# Learned estimates of DFT results

Calculations on Ti2Rb2O5 (Cmce) with ML-r2SCAN meta-GGA (remark: without LO-TO splitting) yield a highest phonon wavenumber at q = 0 (without LO–TO splitting) of 907 cm⁻¹.
Calculations on NbTiGdO6 (P312) with ML-r2SCAN+U (remark: without LO-TO splitting) yield a highest phonon wavenumber at q = 0 (without LO–TO splitting) of 752 cm⁻¹.